Values estimated by a neural network for materials that may not exist (not first-principles results).

We ran ML-hybrid DFT (HSE06) on Hf$_2$OSe$_2$Te in P$\bar{1}$ and found that its ion-clamped dielectric constant is 8.4. We ran ML-HSE06 + SOC on GaAs0.5625P0.4375/AlAs0.4375P0.5625 on GaAs0.875P0.125(001) (remark: this method failed a lab check) and found that its valence band offset ΔE$_v$ (positive if lower in AlAs$_{0.4375}$P$_{0.5625}$) is 0.64 eV.